| Compound | Space group | Case | Functional | Remark | Result |
|---|---|---|---|---|---|
| Y3RuAu2 | C2/m | (001) surface | ML-r²SCAN | - | work function Φ 3.18 eV |
| ordered TiGe0.125Si0.875 | No. 2 | neutral vacant Ge site, Ge-rich | ML-r²SCAN | - | defect formation enthalpy ΔHf 2.41 eV |
| amorphous 86.9Al2O3-13.1TiO2 (mol%) | - | - | ML-r²SCAN | a learned potential made the glass | estimated bandgap with tail states 3.22 eV |
| amorphous 48MgO–38SiO2–14SrO (mol%) | - | - | ML-r²SCAN | a learned potential made the glass | estimated bandgap with tail states 4.19 eV |
| Br8IrPb2Rb2Te(110) slab | No. 79 | - | ML-r2SCAN+rVV10 | - | surface energy γ 0.22 J/m2 |
| Co5Ge2 (cobalt germanide) | No. 12 | (110) surface plane | an ML model of the study of adsorption in HSE06+D4 (starting from r2SCAN's structures) | - | ΔE_ads of N (HSE06-D4) -0.18 eV |
| Na2Li4Be3I8Br4 | P2 | - | ML-r²SCAN | - | shear modulus μ 5.4 GPa |
| In6MoO12 (indium molybdenum oxide) | No. 148 | (10-11) surface plane, from the bulk band edges | ML-r²SCAN | - | ionization potential 7.40 eV |
| Re(0001) on C-ended Ti3AlC(001) (antiperovskite structure) | - | - | ML-r2SCAN+rVV10 | this method failed a lab check | interface separation energy 4.36 J/m2 |
| hexagonal MoTe2 (0001)/orthorhombic CaSO4 (100) junction | - | - | ML-r2SCAN+rVV10 with HSE06 band edges | - | valence band offset Ev(MoTe2) − Ev(CaSO4) 3.79 eV |
| Ga5Ag3S10 (gallium silver sulfide) | No. 43 | - | ML-r²SCAN | - | average electron effective mass 0.41 mₑ |
| Y5InN6 | C2/m | at 300 K | ML-r²SCAN | - | lattice thermal conductivity κl in the absence of isotopic disorder 5.8 W/m-K |
| Rb9Ce3Cu2Te16 (rubidium cerium copper telluride) | No. 62 | at 300 K | ML-r2SCAN+rVV10 | - | lattice thermal conductivity κl in the absence of isotopic disorder 0.42 W/m-K |
| Al8Ta6O27F | P1 | - | ML-r²SCAN | - | valence-band hole effective mass 6.3 mₑ |
| ordered SrIn1.5Ga0.5(11-3) slab | No. 8 | - | ML-RPBE | - | E_ads(N) from RPBE 0.40 eV |
| Fe | No. 229 | platinum dissolved at low concentration | ML-r²SCAN | - | solution energy E_sol (elemental solute reference) -0.25 eV |